Estimated by a model fitted to DFT

trigonal Pr₂O₂Se(0001) with an orthorhombic YAlO₃(110) overlayer; ML-r²SCAN+rVV10; work of separation 1.4 J/m²
tetragonal YSi₂(103) with an orthorhombic AuSn₄(001) overlayer; ML-r²SCAN+rVV10; work of separation 1.1 J/m²
P42/mnm ZnF2(101) on R-3m Sr3V2O8(0001); ML-r²SCAN+rVV10; work of separation 0.9 J/m²
Im-3m W(110) on Pm-3m LaZn(100); ML-r²SCAN+rVV10; work of separation 3.7 J/m²
trigonal BaZnO₂(011̄2) with a cubic Pd(100) overlayer; ML-r²SCAN+rVV10 (remark: this method failed a lab check: work of separation); work of separation 1.5 J/m²
tetragonal BaMoO₄(112) with a tetragonal SnO(001) overlayer; ML-r²SCAN+rVV10; work of separation 0.4 J/m²
orthorhombic Zr₂Se(110) with a cubic Na(110) overlayer; ML-r²SCAN+rVV10; work of separation 1 J/m²
NiAl(110)/CaWO₄(001) (scheelite structure) stack; ML-r²SCAN+rVV10 (remark: this method failed a lab check: a work of adhesion's change between two substrates); work of separation 0.5 J/m²
TiO₂(110) (P4₂/mnm) with an orthorhombic Ba₂ZnBi₂(011) overlayer; ML-r²SCAN+rVV10; work of separation 1.1 J/m²
cubic NbN(100) with an orthorhombic MoP₂(010) overlayer; ML-r²SCAN+rVV10; work of separation 1.8 J/m²
trigonal SrZn₂P₂(0001) with a cubic VRh₃(111) overlayer; ML-r²SCAN+rVV10 (remark: this method failed a lab check: work of separation); work of separation 2.4 J/m²
cubic Na(110) with a cubic Fe₃O₄(111) overlayer; ML-r²SCAN+rVV10; work of separation 1.8 J/m²
cubic Co₂FeAl(100) with a cubic LaRu₂(100) overlayer; ML-r²SCAN+rVV10; work of separation 4 J/m²
cubic LaCd(100) with a cubic YAg(110) overlayer; ML-r²SCAN+rVV10; work of separation 1.7 J/m²
tetragonal BaTe₃(101) with a rhombohedral Ti₅Al₂C₃(0001) overlayer; ML-r²SCAN+rVV10 (remark: this method failed a lab check: work of separation); work of separation 3.1 J/m²
cubic NaCl(100) with a cubic NbIr₃(111) overlayer; ML-r²SCAN+rVV10 (remark: this method failed a lab check: work of separation); work of separation 0.5 J/m²